Values estimated by a neural network for possibly hypothetical materials (not calculations).

crystal & space group & method & estimated E$_{g}$ [eV] \\
\hline
KAlTe$_{2}$ & No. 33 & ML-HSE06+D3 & 3.00 \\